At the ML-r2SCAN level, a (02-21) slab of Co3MnZrSc [R3m] shows a surface energy σ of 2.17 J/m^2.

According to ML-r2SCAN, AuAg2CaB [I4mm] has a ρ(300 K) of 16.3 μΩ·cm.

At the ML-r2SCAN+rVV10 with HSE06 band edges level, a cubic TiN(100)/monoclinic Cu2SiS3(010) stack (remark: this method failed a lab check) shows an n-type barrier height of 1.36 eV.

At the ML-r2SCAN level, PdSn3GaMg6Ca [P3m1] shows a Drude plasma energy ħΩ_p of 3.56 eV.

At the ML-r2SCAN+U level, CoAgCaF6 [Pmmm] shows a ΔEf of -2.63 eV per atom.

According to ML-r2SCAN+U, Ni2HgK3F9 [P-3m1] has an effective mass of electrons of 0.66 m_0.

According to ML-r2SCAN, a Pt2Ga3/GaN(000-1) Schottky junction has an interfacial energy of 1.43 J/m^2.

At the ML-r2SCAN level, a (10-11) slab of Pt4Y3 [R-3] shows an E_vac − EF of 3.48 eV.

According to ML-HSE06, W2MoSe2S4 [P-6m2] has a predicted bandgap of 1.17 eV.

According to an ML model of a dielectric-dependent hybrid with spin–orbit coupling, the NaSbO3/PbTi0.5Hf0.5O3 heterojunction, strained to AgTaO3 (001) (remark: this method failed a lab check) has a conduction band offset Ec(PbHf0.5Ti0.5O3) − Ec(NaSbO3) of 1.77 eV.

According to ML-r2SCAN with HSE06 band edges, F on O's site in Al2TiO5 [Pnma] (in the growth that favours it most) (remark: further charges may be stable) has an energy of defect formation with the Fermi level at the gap centre of -1.00 eV.

At the ML-r2SCAN+rVV10 level, BiKNb3 [Pmma] shows a ΔEf of -0.05 eV per atom.

According to ML-r2SCAN, a Hf2Ga/AlGaSb2(001) Schottky junction has an interfacial energy of 0.57 J/m^2.

According to ML-r2SCAN+rVV10, the (110) surface of SrTe2S [P-421m] (from the bulk band edges) has a valence band maximum below the vacuum level of 4.56 eV.

According to ML-r2SCAN, W2PdBeO8 [P4_2/m] (temperature: 300) has an average LTC at 300 K excluding isotope scattering, from r2SCAN Boltzmann transport calculations of 4.2 W m⁻¹ K⁻¹.

At the ML-r2SCAN+rVV10 level, 1L-BiOBr in contact with Al(100) shows an unrelaxed work of separation W_sep of 0.26 J/m^2.

At the ML-r2SCAN+U+rVV10 level, BiFeGaTe2Cl3O7 [P-1] shows a ΔEf of -1.41 eV per atom.

At the ML-r2SCAN level, amorphous tantalum zinc gallium oxide (Ta0.45Zn0.31Ga0.24O1.795) (remark: a learned potential made the glass) shows a DC dielectric constant of 15.2.

At the ML-r2SCAN+rVV10 level, amorphous Si38Al36Sr26 oxide (remark: a learned potential made the glass) shows a gravimetric density of 3.14 g/cm3.

According to ML-r2SCAN, Ga2SrBa [Cmmm] has a Drude plasma energy ħΩ_p of 2.62 eV.

According to ML-r2SCAN+rVV10 with HSE06 band edges, the cuprite Cu2O(110)/cubic ScPdSb(110) interface has a valence band offset Ev(Cu2O) − Ev(ScPdSb) of -1.50 eV.

At the ML-r2SCAN level, the largely disordered Ca3Mo–a-ZrO2 interface, with 4.5 O/nm² at the interface (remark: a learned potential made the glass; this method failed a lab check) shows an effective work function of 3.48 eV.

At the ML-r2SCAN level, Cu4NbSi2 [P4_2/mnm] shows a ΔEf of -0.21 eV per atom.

According to ML-r2SCAN+rVV10, amorphous Si21H67N12 at 1.806 g/cm³ (remark: a learned potential made the glass) has a formation energy per atom of -0.29 eV per atom.

According to ML-r2SCAN+rVV10, the (313) surface of ZnGa2Se4 [P-42m] has a surface energy σ of 0.66 J/m^2.

At the ML-r2SCAN+rVV10 with HSE06 band edges level, monolayer GaSe on Sb(0001) (remark: this method failed a lab check) shows an n-type barrier height of 0.80 eV.

According to ML-r2SCAN, GaAuSiO5 [P2_1/m] has an effective mass (holes) of 2.91 m_0.

According to ML-r2SCAN+rVV10, amorphous Bi67In33 oxide (remark: a learned potential made the glass) has a formation energy per atom of -1.45 eV per atom.

At the ML-r2SCAN+rVV10 level, NbLiRb2Se4 [Fddd] shows a compression modulus of 17.1 GPa.

At the ML-r2SCAN level, Pt2NiHf [P4/mmm] shows a predicted bandgap of 0.00 eV.

At the ML-HSE06 with spin–orbit coupling level, the In0.625Al0.3125Ga0.0625As/Al0.75In0.25As heterojunction, strained to InP (110) (remark: this method failed a lab check) shows a conduction band offset Ec(In0.25Al0.75As) − Ec(In0.625Al0.3125Ga0.0625As) of 0.48 eV.

According to ML-r2SCAN+rVV10, BeBaTe2 [I-42d] (at 300 K) has a lattice thermal conductivity κ_pure of isotopically pure material of 1.44 W m⁻¹ K⁻¹.